Neural-network predictions for real and hypothetical materials:

ML-r²SCAN+rVV10 gives C₁₄H₁₁N₃O₂S (space group P1̄) an electron effective mass of 6.9 electron masses. ML-r²SCAN+rVV10 predicts that Rb₂KAsCl₆ (space group Fm3̄m) has an electron effective mass of 0.80 electron masses. ML-r²SCAN+rVV10 predicts that Sr₂PaN₃ (space group C2/m) has an electron effective mass of 0.67 electron masses. ML-r²SCAN+rVV10 predicts that Sr₂Ca₆Bi₃SbI₄ (space group P2₁2₁2₁) has an electron effective mass of 0.56 electron masses. ML-r²SCAN+rVV10 predicts that Rb2SeBr2Cl4 (space group I4/m) has an electron effective mass of 0.51 electron masses. ML-HSE06 with spin-orbit coupling where it matters, over all directions gives BiPO₄ (bismuth phosphate) (space group I4₁/amd) an electron effective mass of 1.07 electron masses. ML-r²SCAN+rVV10 predicts that YBr₃ (yttrium bromide) (space group Cmcm) has an electron effective mass of 1.02 electron masses. ML-r2SCAN gives BeS (beryllium sulfide) (space group F4̄3m) an electron effective mass of 0.38 electron masses. ML-r2SCAN predicts that TlBaVO₄ (space group Pnma) has an electron effective mass of 2.70 electron masses. ML-r²SCAN+rVV10 gives CsLiPb2Cl6 (space group P1) an electron effective mass of 0.76 electron masses. ML-r2SCAN predicts that BaBiIO₆ (space group P312) has an electron effective mass of 0.94 electron masses. ML-r2SCAN predicts that Ba2H2BrCl (space group P4mm) has an electron effective mass of 0.54 electron masses. ML-r2SCAN gives KYO₂ (space group P6₃/mmc) an electron effective mass of 0.72 electron masses. ML-r2SCAN predicts that Li₄Zr₂Si₃O₁₂ (space group R3̄c) has an electron effective mass of 1.85 electron masses. ML-r²SCAN+rVV10 predicts that OsTe₂Cl₁₂ (space group P1̄) has an electron effective mass of 14.9 electron masses. ML-r²SCAN+U gives AgCrMo₂O₈ (space group P3̄m1) an electron effective mass of 2.59 electron masses.